Machine-learning estimates, not calculations

Calculations on Ca substituting for Hf paired with substitutional Ca on the Hf site at nearest-neighbour distance in monoclinic HfO2 with ML-predicted HSE06 (remark: shallow levels aren't counted) yield a ε(+1/0) referenced to the valence band edge of 0.34 eV.
Calculations on As on C's site next to In on C's site in 4H-SiC in P63mc with estimated HSE06 (remark: shallow levels aren't counted) yield an energy of the +3/+2 transition above the valence band top of 0.01 eV.